Estimates, from a fitted model

ML-estimated heat of formation [eV/at.]:
ZnCrO$_4$ (No. 63) -1.72
In$_{0.54}$S$_{1.46}$ -0.50
GaSn -0.02
Ba$_2$Al$_4$Ni$_2$Pt -0.59
Sm$_2$Bi$_2$S$_3$Cl$_6$ -1.64
KCu$_2$O$_2$ -1.07
LuSCl -2.43
Er4Al23Ni6 -0.51